ML-DFT (r2SCAN) gives Hf4MnS in I422 a plasma frequency of 2.12 eV.